LiZn2GaS4 (I-42m)
functional: ML-r2SCAN+D4
predicted band gap: 3.1 eV

InAs1−xPx (x = 0.4375)/Zn0.125Mg0.875S0.375Te0.625 interface, strained to CdS0.75Se0.25 (001)
functional: ML-HSE06 with spin–orbit coupling
remark: this method failed a lab check
electron barrier from the first layer into the second: 1.2 eV

C26H22N4O2 (P-1)
functional: ML-r2SCAN+rVV10
mean electron effective mass: 5 electron masses

ZrNiRuCa (F-43m)
functional: ML-r2SCAN meta-GGA
predicted band gap: 0.0 eV

Co3Ge3Si4 (Im-3m)
functional: ML-DFT (PBEsol)
formation energy: -0.3 eV per atom

TlPbSbO6 (P312), (0001) surface
functional: ML-r2SCAN meta-GGA
ionization potential: 7.8 eV

Ti5Cr2C3 (R-3m)
functional: ML-r2SCAN, from the Fermi surface
mean plasma frequency: 2.4 eV

Mg3Mn3Ta4O16 (R32), (12-32) surface
functional: ML-r2SCAN+U
ionization potential: 5.5 eV

PtCoO2 (0001) [R-3m]/MoPt2 (0001) [P63/mmc] junction
functional: ML-r2SCAN+rVV10
remark: this method failed a lab check
work of separation: 5.1 J/m²

MgHgSn2As4 (I-4), H at an interstitial site (H_i)
functional: ML-r2SCAN+rVV10 with HSE06 band edges
remark: further charges may be stable
transition level above valence band (+1/0): 0.4 eV

BiAg2AsS4 (Pmn21)
functional: ML-r2SCAN+D4
formation energy: -0.2 eV per atom

C9H11N3O2S (P-1)
functional: ML-r2SCAN+rVV10
shear modulus: 6 GPa

Ca3Sb3MoC8 (R-3m)
functional: ML-r2SCAN meta-GGA
plasma frequency: 2.8 eV

Hf0.6P0.4O1.6Ta0.4 gate dielectric on 4H-SiC
functional: ML-r2SCAN with hybrid band edges
remark: a learned potential made the glass; this method failed a lab check
electron barrier: 0.3 eV

amorphous Si94Ca6 oxide
functional: an ML model of a learned potential
density: 2.2 g/cm³

a-As0.25Sb0.14S0.61
functional: ML-r2SCAN+D3
remark: a learned potential made the glass
formation energy: -0.1 eV/atom

HfV2O6 (Cm)
functional: ML-r2SCAN+U
remark: without LO-TO splitting
highest zone-center phonon frequency: 853 cm⁻¹

CaScGaS4 (Imma), Ag-for-S substitution (AgS)
functional: ML-r2SCAN with HSE06 band edges
remark: further charges may be stable
transition level above valence band (+1/0): 1.3 eV

Pnnm CuSe2(101) on Fm-3m SrO(100)
functional: ML-r2SCAN+rVV10 with HSE06 band edges
remark: this method failed a lab check
electron barrier: 3.9 eV

Zn5InTe6 (P3m1)
functional: ML-r2SCAN+rVV10
hole mass: 1.0 m_e

Ba5La5Zn2Ag8 (R-3)
functional: ML-r2SCAN meta-GGA
plasma energy in r2SCAN: 1.9 eV

Co3Al2Ge2 (R3m), neutral Co monovacancy (VCo), under cobalt-rich conditions
functional: ML-r2SCAN meta-GGA
formation energy: 0.3 eV

BaSnO3/BiScO3 interface, strained to SrTiO3 (001)
functional: an ML model of a dielectric-dependent hybrid with spin–orbit coupling
remark: this method failed a lab check
electron barrier from the first layer into the second: 1.4 eV

Hg0.625Zn0.0625Mg0.3125S/In0.6875Al0.0625Ga0.25As0.75P0.25 interface, strained to InP (110)
functional: ML-HSE06 with spin–orbit coupling
remark: this method failed a lab check
electron barrier from the first layer into the second: 0.3 eV

amorphous Y52Si26Ti22 oxynitride with 37% N
functional: an ML model of a learned potential
density: 4.5 g/cm³

Os5Si3 (I4/mcm), Os diffusion via vacancies, path: the easiest
functional: ML-r2SCAN on a learned potential's paths
migration barrier: 2.8 eV

NaNbSiO5 (C2/c)
functional: ML-r2SCAN meta-GGA
hole mass: 3 m_e

Ti3In gate electrode on Al2O3
functional: ML-r2SCAN meta-GGA
remark: a learned potential made the glass; this method failed a lab check
effective work function: 3.8 eV

Bi3Al5S12 (P-1)
functional: ML-HSE06 hybrid DFT
static dielectric constant: 29

NiNb (P4/mmm)
functional: ML-r2SCAN meta-GGA
mean linear thermal expansion at 300 K: 9 ppm/K

Hf2Mn3Al (R-3m)
functional: ML-r2SCAN meta-GGA
plasma frequency: 2.1 eV

Rb2P3 (011) [Fmmm]/V2AlC (0001) [P63/mmc] junction
functional: ML-r2SCAN+rVV10
remark: this method failed a lab check
work of separation: 2.0 J/m²